| compound | symmetry | system | theory | remark | (+1/0) donor level above the valence band [eV] |
|---|---|---|---|---|---|
| CaMgHf2O6 | C2/c | Sb on O's site | ML-HSE06 | further charges may be stable | 3.4 |
| monoclinic H8C8S2O | P21/m, monoclinic | W atom occupying a H lattice site | ML-r²SCAN with HSE06 band edges | further charges may be stable | 1.5 |
| Zr2N2Se | P63/mmc | I on Se's site | ML-r²SCAN with HSE06 band edges | further charges may be stable | 1.2 |
| orthorhombic NiVO(AsO4) | Pnma, orthorhombic | vacant O site | ML-HSE06 | further charges may be stable | 1.2 |